Estimates, from a fitted model

# ML-estimated lattice constant a [Å]; ML-estimated enthalpy of formation [eV/at.]; ML-estimated volume per atom [Å³ per atom]; ML-estimated Debye temperature [K]
LaGaAsO (space group P4/nmm), 4.203 -2.06 20.1 290
KNi$_{2}$InO$_{3}$Cl$_{2}$ (space group #155), 4.787 -1.54 18.21 260
Tm$_{3}$Os$_{29}$Ge$_{10}$Si$_{4}$ (space group #129), 7.87 -0.18 14.88 310
Cu(BiO$_{3}$)$_{2}$ (space group #136), 4.741 -0.84 12.73 340
NbFe$_{5.35}$Mn$_{0.65}$Ge$_{6}$ (space group #191), 5.075 -0.21 13.56 450
Nd$_{2}$Sn$_{0.73}$P$_{0.27}$C (space group #194), 5.464 -0.77 23.7 270
BaMn$_{0.2}$Fe$_{1.8}$As$_{2}$ (space group #139), 3.994 -0.64 20.7 290
Sc6VIr2 (space group P-62m), 8.84 -0.56 20.0 250
Sr$_{2}$SnTe$_{0.7}$Mo$_{0.3}$O$_{6}$ (space group #87), 6.97 -2.39 13.97 400
Mn$_{3}$GeN$_{0.7125}$Fe$_{0.0375}$ (space group #140), 5.905 -0.28 12.17 410
Sr$_{2}$MnPdO$_{6}$ (space group #225), 5.985 -2.10 11.79 430
Ge$_{3}$NiAs$_{4}$ (space group #121), 5.609 -0.13 20.8 310
TiSe$_{3}$O$_{8}$ (space group #206), 10.67 -1.46 13.55 340
ErCl$_{20}$Ni$_{2}$ (space group #227), 11.34 -0.77 27.8 170
Rb$_{4}$SiSe$_{4}$ (space group #218), 12.25 -1.27 35.4 140
rhombohedral SrHfB2O6 (space group No. 161), 5.522 -3.25 12.07 440
La$_{0.87}$Y$_{0.13}$H$_{3}$ (space group #225), 6.46 -0.61 11.09 400
LuMnCu$_{4}$ (space group #216), 6.64 -0.17 14.63 290
Ba3GdW2O9 (space group P63/mmc), 6.133 -2.95 15.00 340
Al2Cr5Si (space group I4/mcm), 6.87 -0.25 12.83 560
Ce3Ga4Si6 (space group P-3m1), 4.226 -0.54 20.4 320
LaSiSbO6 (space group P312), 5.133 -2.83 12.77 490
LaOs1.35Fe0.45As2 (space group I4/mmm), 4.187 -0.67 18.72 270
Nd$_{2}$Cd$_{3}$P$_{7}$Cu$_{9}$ (space group #174), 9.42 -0.47 16.21 300